Estimates for ideal, clean interfaces

With ML-predicted r2SCAN+rVV10, we obtain for Fm-3m ScB12(110) on Fd-3m LiGa(110) a work of separation per unit area of 2.54 J m-2.
With ML-predicted r2SCAN+rVV10, we obtain for tetragonal Ti2N(110) covered by cubic Ti2C(111) a work of separation per unit area of 4.21 J m-2.
With ML-predicted r2SCAN+rVV10, we obtain for Fddd TiSi2(010) on Cmcm YSi(010) a work of separation per unit area of 2.2 J m-2.
Calculations on CsCl-type LiTl(100) covered by hcp Lu(0001) with ML-predicted r2SCAN+rVV10 yield a work of separation per unit area of 2.1 J m-2.